Estimates for ideal, clean interfaces

ML-estimated r2SCAN+rVV10 run on P63/mmc hafnium(10-11) on a P4/mmm CoPt(101) substrate finished: ideal work of separation (W_sep) = 4.78 J/m^2
ML-estimated r2SCAN+rVV10 run on P42/mnm chromium dioxide (100) on a P21/c Co2Al9(001) substrate finished: ideal work of separation (W_sep) = 2.86 J/m^2
ML-estimated r2SCAN+rVV10 run on F-43m YPtSb(110) on Pm-3m LaAlO3(110) finished: ideal work of separation (W_sep) = 1.49 J/m^2
ML-estimated r2SCAN+rVV10 run on P-3m1 dititanium oxide (0001) on a F-43m titanium cobalt antimonide (110) substrate (remark: this method failed a lab check: work of separation) finished: ideal work of separation (W_sep) = 3.82 J/m^2
ML-estimated r2SCAN+rVV10 run on I41/amd Zr9S2(101) on a P63mc aluminum nitride (11-20) substrate (remark: this method failed a lab check: work of separation) finished: ideal work of separation (W_sep) = 2.4 J/m^2
ML-estimated r2SCAN+rVV10 run on P21212 Pd7Se4(100) on a Fm-3m rhodium(100) substrate finished: ideal work of separation (W_sep) = 3.12 J/m^2
ML-estimated r2SCAN+rVV10 run on P4/mmm MnPt(001) on P63mc CdS(10-10) (remark: this method failed a lab check: work of separation) finished: ideal work of separation (W_sep) = 1.26 J/m^2
ML-estimated r2SCAN+rVV10 run on F-43m AlSb(111)B on Pnma SrCaSi(100) finished: ideal work of separation (W_sep) = 1.38 J/m^2
ML-estimated r2SCAN+rVV10 run on P4/mmm potassium tetrachloroplatinate (001) on a Fm-3m potassium iodide (100) substrate finished: ideal work of separation (W_sep) = 0.17 J/m^2
ML-estimated r2SCAN+rVV10 run on R-3m Pt2Te3(0001) on I4/mcm Hf2Ge(112) finished: ideal work of separation (W_sep) = 1.93 J/m^2
ML-estimated r2SCAN+rVV10 run on R-3m TlBiS2(0001) on I41/a BaMoO4(112) finished: ideal work of separation (W_sep) = 0.31 J/m^2
ML-estimated r2SCAN+rVV10 run on I-42m Cu2ZnSiTe4(001) on R-3m CuRhO2(01-12) finished: ideal work of separation (W_sep) = 0.87 J/m^2
ML-estimated r2SCAN+rVV10 run on Fm-3m copper(110) on a Cmc21 Ca3Ti2O7(100) substrate (remark: this method failed a lab check: work of separation) finished: ideal work of separation (W_sep) = 1.11 J/m^2
ML-estimated r2SCAN+rVV10 run on ruthenium(0001)/zinc fluoride (110) (rutile structure) interface (remark: this method failed a lab check: a work of adhesion's change between two substrates) finished: separation work = 0.93 J/m^2
ML-estimated r2SCAN+rVV10 run on P63/mcm pentatitanium trisilicide (0001) on a Pm-3m TiRu(111) substrate finished: ideal work of separation (W_sep) = 5.37 J/m^2
ML-estimated r2SCAN+rVV10 run on P6/mmm yttrium diboride (11-20) on an Im-3m tungsten(100) substrate finished: ideal work of separation (W_sep) = 4.46 J/m^2